Machine-learning estimates, not calculations

Crystal & Space group & Case & Functional & Remark & Result \\
\hline
4H-SiC & - & Y_Si–V_Si complex, q = -1 & ML-estimated HSE06 & - & kinetic barrier to long-range diffusion 4.63 eV \\
α-GaN & - & nearest-neighbour configuration of substitutional Mn on the Ga site and Hf on the Ga sublattice & ML-estimated HSE06 & shallow levels aren't counted & +2/+1 charge-state transition energy above the VBM 0.41 eV \\
wurtzite ZnO & P63mc & Ca on Zn's site next to interstitial Cu & ML-HSE06 & shallow levels aren't counted & +2/+1 thermodynamic level (from VBM) 0.9 eV \\
2H-MoS2 & P63/mmc & substitutional Hf on the Mo site in the first coordination shell of one Na atom in place of a host Mo atom & ML-HSE06 & shallow levels aren't counted & CBM-referenced depth of ε(-2/-3) 0.35 eV \\
quartz-type GeO2 & - & nearest-neighbour pair of Mg occupying one Ge site and substitutional F on the O site & ML-predicted HSE06 & - & binding energy (positive if they attract) (F_O(+1) + Mg_Ge(+1) → F_O–Mg_Ge(+2)) 1.11 eV \\
h-BN & P63/mmc & nearest-neighbor pair of Ti in place of one B atom and an O atom occupying a N site & estimated HSE06 & - & binding energy (attraction positive) for O_N(+1) + Ti_B(+1) → O_N–Ti_B(+2) -0.59 eV \\
rutile SnO2 & - & extra, interstitial H atom beside substitutional Si on the Sn sublattice & ML-HSE06 & - & energy released by the reaction Si_Sn(+1) + H_i(+1) → Si_Sn–H_i(+2) 0.03 eV \\
monoclinic HfO2 & - & Mo on the Hf sublattice paired with Lu at a site normally held by Hf at nearest-neighbour distance & estimated HSE06 & - & binding energy of the pair in charge state -2 -0.21 eV \\
rock-salt MgO & - & C on O's site next to N on O's site & ML-estimated HSE06 & - & binding energy (attraction positive) for C_O(+2) + N_O(0) → C_O–N_O(+2) 2.95 eV \\
diamond & - & interstitial Ga in the 0 charge state & surrogate HSE06 & - & energy barrier for diffusion (excluding formation) 2.95 eV \\
alpha-Al2O3 & R-3c & H interstitial and a single Y atom replacing Al on neighbouring sites & ML-predicted HSE06 & shallow levels aren't counted & distance of the +1/-1 level below the conduction band 2.69 eV \\
InGaZnO4 & P2/m & nearest-neighbour configuration of an empty In lattice site and one P atom in place of a host Zn atom, an ordered alloy & ML-predicted HSE06 & - & binding energy (attraction positive) for P_Zn(+3) + v_In(-1) → P_Zn–v_In(+2) 1.53 eV \\
zinc-blende GaAs & F-43m & B_Ga-F_As complex & surrogate HSE06 & - & neutral-state association energy 0.47 eV \\
beta-Si3N4 & - & substitutional Nb on the Si sublattice next to Si on the N site & ML-estimated HSE06 & - & binding energy associated with Nb_Si(+1) + Si_N(+1) → Nb_Si–Si_N(+2) 0.01 eV \\
wurtzite AlN & - & C on N's site next to Mo on Al's site & ML-estimated HSE06 & shallow levels aren't counted & -1/-2 level, VBM-referenced 5.43 eV \\
hafnon, HfSiO4 & - & O monovacancy and the Te-on-O substitution side by side & ML-HSE06 & shallow levels aren't counted & charge transition level (+4/+3) below the conduction band minimum 6.25 eV \\
diamond cubic Si & - & complex of Sb substituting for Si and a Co_i interstitial & ML-predicted HSE06 & shallow levels aren't counted & thermodynamic +2/+1 level above the valence band 0.74 eV \\
bixbyite Sc2O3 & - & vacancy-mediated Cl_O (V_O partner) carrying total charge +1 & ML-r2SCAN & - & hopping barrier for long-range diffusion 2.97 eV \\
α-quartz SiO2 & - & Hf in place of one Si atom next to S on the O site & ML-estimated HSE06 & shallow levels aren't counted & transition level for +2/+1 relative to the VBM 1.23 eV \\
fluorite CeO2 & - & Si on O's site next to interstitial H & ML-predicted HSE06 & - & binding energy with the Fermi level at mid-gap -0.04 eV \\
ZnS & - & 0 state of Ru in interstitial configuration, zinc-blende & estimated r2SCAN & - & activation energy for migration 1.01 eV \\
β-Ga2O3 & - & Zr replacing a Ga atom beside F at an O site & surrogate HSE06 & - & binding energy with pair and constituents neutral -0.62 eV \\
diamond-cubic Ge & - & Cl at an interstitial site directly beside an extra Be atom between lattice sites & ML-HSE06 & - & reaction energy gain for Be_i(0) + Cl_i(+1) → Be_i–Cl_i(+1) 1.14 eV \\
monoclinic ZrO2 & - & nearest-neighbour configuration of a vacant Zr site and one C atom in an interstitial position & ML-predicted HSE06 & shallow levels aren't counted & depth of the +2/0 level below the CBM 3.77 eV \\